Al3Sc(111) deposited on fluorite-type SrF2(111) by ML-r²SCAN+rVV10 (remark: this method failed a lab check) => work of separation W_sep 0.49 J/m2
Sr(111) on Ca-ended CaSnO3(010) (orthorhombic perovskite structure) by ML-r²SCAN+rVV10 (remark: this method failed a lab check) => work of separation W_sep 1.17 J/m2
Ag(111) deposited on WC-terminated ζ-Fe2N-type W2C(110) by ML-r²SCAN+rVV10 (remark: this method failed a lab check) => work of separation W_sep 2.45 J/m2
Pt(001) deposited on wolframite-type ZnWO4(010) by ML-r²SCAN+rVV10 (remark: this method failed a lab check) => work of separation W_sep 0.91 J/m2
Ir(001) on B2O3(01−11) (trigonal boria structure) by ML-r²SCAN+rVV10 (remark: this method failed a lab check) => work of separation W_sep 0.50 J/m2
In(101) deposited on Mg-terminated cubic perovskite-type KMgF3(001) by ML-r²SCAN+rVV10 (remark: this method failed a lab check) => work of separation W_sep 0.33 J/m2
Sb(0001) on PbWO4(001) (scheelite structure) by ML-r²SCAN+rVV10 (remark: this method failed a lab check) => work of separation W_sep 0.29 J/m2
Al(111) deposited on Ta-terminated ε-Fe2N-type Ta2N(10−11) by ML-r²SCAN+rVV10 (remark: this method failed a lab check) => work of separation W_sep 3.80 J/m2
Rh(001) on Ta-ended Ta2N(0001) (ε-Fe2N structure) by ML-r²SCAN+rVV10 (remark: this method failed a lab check) => work of separation W_sep 6.59 J/m2
RuAl(110) deposited on zircon-type ScPO4(100) by ML-r²SCAN+rVV10 (remark: this method failed a lab check) => work of separation W_sep 0.77 J/m2
Ca(111) deposited on Ga-terminated 211 MAX-type Ti2GaC(0001) by ML-r²SCAN+rVV10 (remark: this method failed a lab check) => work of separation W_sep 2.06 J/m2
Cu(111) deposited on scheelite-type BaWO4(101) by ML-r²SCAN+rVV10 (remark: this method failed a lab check) => work of separation W_sep 0.48 J/m2